| crystal | space group | system | method | remark | result |
|---|---|---|---|---|---|
| CuPtSbSe<sub>3</sub>(011) | P2<sub>1</sub>2<sub>1</sub>2<sub>1</sub>, No. 19 | from the bulk band edges | ML-r2SCAN+rVV10 | - | IP 5.13 eV |
| CdTi2O5 | Cmcm | - | ML-r2SCAN+U | - | shear modulus 46.4 GPa |
| Ca<sub>3</sub>Ga<sub>4</sub>B<sub>2</sub>Te<sub>4</sub>S<sub>8</sub> | C2/c, No. 15 | - | ML-r²SCAN | - | hole effective mass 1.32 m0 |
| Fr<sub>2</sub>TlRhF<sub>6</sub> | Fm-3m, No. 225 | vacant francium site | ML-r2SCAN with HSE06 band edges | further charges may be stable | (0/-) thermodynamic transition level above the valence band edge 1.17 eV |
| CoSn<sub>2</sub>(312) | I4/mcm, No. 140 | - | ML-r²SCAN | - | WF 4.34 eV |
| YAg<sub>3</sub>S<sub>3</sub> | R-3, No. 148 | - | ML-r²SCAN | - | ε(0) 16.9 |
| amorphous Ge61Zr27La12 oxide | - | - | ML-r2SCAN with HSE06's shift | a learned potential made the glass; this method failed a lab check | estimated Tauc optical gap 5.09 eV |
| crystalline NbZrN<sub>2</sub>/HfSiO<sub>4</sub>, with 2 interfacial O atoms per nm² | - | - | ML-r²SCAN | a learned potential made the glass | W<sub>sep</sub> (unrelaxed) 2.66 J m⁻² |